# Values estimated by a neural network for materials that may not exist (not calculations)

Formula, Space group, System, Method, Remark, Result
"Hg0.1875Cd0.8125S0.0625Te0.9375/Hg0.625Zn0.3125Cd0.0625Te heterojunction, strained to Hg0.1875Mg0.8125S (001)", -, -, ML-HSE06 + SOC, this method failed a lab check, ΔEc (second layer relative to the first layer) -0.07 eV
Ca1 O4 Sr1, C2, "(10-2) surface plane, from the bulk band edges", ML-r²SCAN, -, ionization potential (IP) 4.81 eV
Co1 Mo1 Ti4, P-3m1, "V_Co^{×}, Co-rich", ML-r²SCAN, -, defect formation enthalpy ΔHf 1.83 eV
LaNi2Ge2, I4/mmm, "La migration by the vacancy mechanism, path: the easiest", ML-r2SCAN on a learned potential's paths, -, migration energy ΔEm 2.95 eV
Ru5Si3(010) (Pbam)/Y2C(0001) (R-3m), -, -, ML-r2SCAN+rVV10, this method failed a lab check, interface separation energy 3.54 J/m^2
Ni4 Os8 Ta1 Ti1 V2, Cmcm, -, ML-r²SCAN, -, resistivity ρ at 300 K 30.3 μΩ·cm
C22H18Cl4O4, C2/m, -, ML-r2SCAN+rVV10, -, electron band mass 5.4 m0
Bi1 O6 Sc3, P2/c, -, ML-r2SCAN+rVV10, -, electron band mass 1.22 m0
Fr2 P2 Pt1, Cmcm, -, ML-r2SCAN+rVV10, -, effective mass of holes 0.75 m0
Li6 N6 Th1 Zr2, P-31m, (11-20) surface plane, ML-r²SCAN, -, ionization potential (IP) 3.26 eV
"AlxGa1−xAs (x = 0.5)/In0.1875Al0.8125As0.875P0.125 heterojunction, strained to GaAs (001)", -, -, ML-HSE06 + SOC, this method failed a lab check, ΔEv (first layer relative to the second layer) 0.17 eV
Mn3 O8 Zn2, P4_332, "V_O^{×}, O-rich", ML-r²SCAN, -, defect formation enthalpy ΔHf 3.43 eV
Au2 Ir1 La4 Rh1, P2/m, -, ML-r²SCAN, -, ωp 3.56 eV
Sb3Pb/amorphous HfO2, -, -, ML-r²SCAN, a learned potential made the glass, rigid work of separation 0.26 J/m^2
non-crystalline B20.3Si10.5Zn5.5Al2.7O61, -, -, ML-r2SCAN+rVV10, a learned potential made the glass, density ρ 2.42 g/cm³
"ZnS0.25Se0.5625Te0.1875/ZnSe heterojunction, strained to Ge (110)", -, -, ML-HSE06 + SOC, this method failed a lab check, ΔEc (second layer relative to the first layer) -0.01 eV
"MgS1−xSex (x = 0.0625)/GaAs1−xSbx (x = 0.1875) heterojunction, strained to GaSb (110)", -, -, ML-HSE06 + SOC, this method failed a lab check, ΔEc (second layer relative to the first layer) -0.99 eV
Cu2 Ru1, Pnnm, (010) surface plane, ML-r2SCAN+rVV10, -, work function Φ 4.76 eV
Au1 C1 Ni3, Pm-3m, -, ML-r²SCAN, -, bulk modulus 224 GPa
Mg3 S4 Zn1, P-43m, "single Mg ↔ Zn site swap, charge: 0", ML-r2SCAN+rVV10, -, energy cost of swapping two nearby atoms -0.07 eV
GeHfN2, P4/mmm, -, ML-r²SCAN, -, orientation-averaged linear expansion coefficient α(300 K) 12.8 ppm/°C
"Fm-3m Rb2Te(111) on R-3m CuRhO2(10-14), fit 2", -, -, ML-r2SCAN+rVV10, this method failed a lab check, interface separation energy 0.92 J/m^2
Hf7Bi2W3O25, P21, (100) surface, ML-r²SCAN, -, specific surface energy 0.96 J/m^2
Al1 Ga1 Ta2, Cmcm, (011) surface plane, an ML model of the study of adsorption in HSE06+D4 (starting from r2SCAN's structures), -, OH adsorption energy (HSE06+D4) -1.71 eV